amorphous Fe46B16Ta29Ga9 | ML-r2SCAN meta-GGA (remark: a learned potential made the glass) | E_form: 0.0 eV/atom
Si14As21Se65 glass | ML-HSE06 hybrid DFT (remark: a learned potential made the glass) | predicted Eg excluding tail states: 2.5 eV